Al3 Cu1 K2 Se6 (C2/c) is described by an ML-estimated band-gap energy of 2.82 eV.
Here, Ca2Zn2Co(SeO)2 has an ML-estimated atomic volume of 17.64 Å³.
> what's the room-temperature ML-estimated mean atomic volume of As2 Ca2 Cu3 O2?
15.2 Å³ per atom
AlN0.34Sb0.66 sample notes — ML-estimated band gap should be 1.25 electron volts.